{"compound": "Tm5AsS4", "space_group": "Immm", "system": "neutral Tm vacancy, Tm-rich", "method": "ML-r²SCAN", "formation enthalpy [eV]": 0.91}
{"compound": "Sc3InS6", "space_group": "R3", "system": "V_Sc⁰, Sc-rich chemical potentials", "method": "ML-r²SCAN", "formation enthalpy [eV]": 8.07}
{"compound": "FrRbS", "space_group": "R-3m", "system": "neutral Rb vacancy, Rb-rich", "method": "ML-r²SCAN", "formation enthalpy [eV]": 2.68}
{"compound": "Ru2AlB2", "space_group": "I4/mmm", "system": "V_Al⁰, Al-rich chemical potentials", "method": "ML-r²SCAN", "formation enthalpy [eV]": 2.46}
{"compound": "hafnium disulfide", "space_group": "R-3m", "system": "V_S⁰, S-rich chemical potentials", "method": "ML-r2SCAN+rVV10", "formation enthalpy [eV]": 4.03}
{"compound": "Zr12TiIn3", "space_group": "P4/mmm", "system": "V_In⁰, In-rich chemical potentials", "method": "ML-r²SCAN", "formation enthalpy [eV]": 3.59}
{"compound": "Fe2O3", "space_group": "R-3c", "system": "neutral O vacancy, O-rich", "method": "ML-r2SCAN+U", "formation enthalpy [eV]": 4.22}
{"compound": "pentamolybdenum trisilicide", "space_group": "I4/mcm", "system": "V_Mo⁰, Mo-rich chemical potentials", "method": "ML-r²SCAN", "formation enthalpy [eV]": 1.66}
{"compound": "BaZn2Se3", "space_group": "Immm", "system": "V_Se⁰, Se-rich chemical potentials", "method": "ML-r2SCAN+rVV10", "formation enthalpy [eV]": 2.77}
{"compound": "Y2Zn7Ga", "space_group": "P-4m2", "system": "neutral Zn vacancy, Zn-rich", "method": "ML-r²SCAN", "formation enthalpy [eV]": 0.97}
{"compound": "SrRh6Sn3Sb", "space_group": "P-6m2", "system": "V_Sr⁰, Sr-rich chemical potentials", "method": "ML-r²SCAN", "formation enthalpy [eV]": 3.65}
{"compound": "AuGe3Ga4", "space_group": "Pm-3m", "system": "neutral Ge vacancy, Ge-rich", "method": "ML-r2SCAN+rVV10", "formation enthalpy [eV]": 0.40}
{"compound": "IrAsSe", "space_group": "Pca21", "system": "V_Ir⁰, Ir-rich chemical potentials", "method": "ML-r²SCAN", "formation enthalpy [eV]": 4.15}
{"compound": "Hf11Nb5N16", "space_group": "I4mm", "system": "V_N⁰, N-rich chemical potentials", "method": "ML-r²SCAN", "formation enthalpy [eV]": 0.95}
{"compound": "BaAl(TlO3)F2", "space_group": "P-62c", "system": "V_O⁰, O-rich chemical potentials", "method": "ML-r²SCAN", "formation enthalpy [eV]": 2.62}
{"compound": "Ti5Zn2Ga", "space_group": "I4/mmm", "system": "V_Zn⁰, Zn-rich chemical potentials", "method": "ML-r²SCAN", "formation enthalpy [eV]": 2.33}